Machine-learning estimates, not calculations

We ran ML-estimated r2SCAN+rVV10 on the Fe3Al(111)/Nb3Se4(10-10) interface and found that its work of interfacial separation is 2.2 J/m2. We ran ML-estimated r2SCAN+rVV10 on the Sm2O2S(0001)/CdF2(111) interface and found that its work of interfacial separation is 1.6 J/m2. We ran ML-estimated r2SCAN+rVV10 on the LuIr2(111)/Si(100) interface (remark: this method failed a lab check: work of separation) and found that its work of interfacial separation is 3.8 J/m2. We ran ML-estimated r2SCAN+rVV10 on the Gd2BiO2(103)/Hf2Ge(101) interface and found that its work of interfacial separation is 2 J/m2. We ran ML-estimated r2SCAN+rVV10 on the CaO(100)/rhombohedral InSe(0001) interface and found that its work of interfacial separation is 0.4 J/m2. When the Ir2P(100)/hexagonal NbN(10-10) interface is calculated with ML-estimated r2SCAN+rVV10, the work of interfacial separation is 3.4 J/m2. We ran ML-estimated r2SCAN+rVV10 on the LaNi2(100)/PtGe(001) interface and found that its work of interfacial separation is 3 J/m2. When the ZrH2(101)/FeAs2(010) interface is calculated with ML-estimated r2SCAN+rVV10 (remark: this method failed a lab check: work of separation), the work of interfacial separation is 1.8 J/m2. When Fm-3m Cu(110) on I4/mmm NbPd3(112) is calculated with ML-estimated r2SCAN+rVV10, the work of interfacial separation is 3.5 J/m2. We ran ML-estimated r2SCAN+rVV10 on the NdCd(111)/MnPt(101) interface and found that its work of interfacial separation is 2.9 J/m2. We ran ML-estimated r2SCAN+rVV10 on the CrO2(100)/Co2Si(100) interface and found that its work of interfacial separation is 2.3 J/m2. When P4/nmm ZrS(001) on P63/mmc BN(0001) is calculated with ML-estimated r2SCAN+rVV10 (remark: this method failed a lab check: work of separation), the work of interfacial separation is 0.4 J/m2.